Approximate values from a learned model for possibly hypothetical materials (not first-principles results)

When Rb₂CdSnS₄ (I-4) is calculated with ML-r²SCAN+rVV10, the electron effective mass is 0.3 m₀.
When BaInAgSbP7 (P-1) is calculated with ML-r²SCAN+rVV10, the electron effective mass is 0.5 m₀.
When Ca3As2(SeO3)6 (R-3c) is calculated with ML-DFT (r2SCAN), the electron effective mass is 2.3 m₀.
We ran ML-r²SCAN+rVV10 on Ca₃La₄Bi₂S₁₂ (R-3m) and found that its electron effective mass is 0.9 m₀.
We ran ML-r²SCAN+rVV10 on Si3H12BiCl3N6O3 (Cc) and found that its electron effective mass is 3 m₀.
We ran ML-r²SCAN+rVV10 on C₁₃H₁₂N₄Pd₂S₂ (P-1) and found that its electron effective mass is 5 m₀.
When Li₂GeSe₃ (Cc) is calculated with ML-DFT (r2SCAN), the electron effective mass is 0.6 m₀.
We ran ML-r²SCAN+rVV10 on Sr(H₂AsO₂)₂ (C2/c) and found that its electron effective mass is 1.5 m₀.
When SnF₄ (Ccce) is calculated with ML-r²SCAN+rVV10, the electron effective mass is 0.5 m₀.
When K5Na13Ba9O18 (P31m) is calculated with ML-r²SCAN+rVV10, the electron effective mass is 0.5 m₀.
When RbNbOBr2F2 (C2/m) is calculated with ML-r²SCAN+rVV10, the electron effective mass is 4 m₀.
We ran ML-r²SCAN+rVV10 on Cs₃Na₂Cl₅ (Immm) and found that its electron effective mass is 0.4 m₀.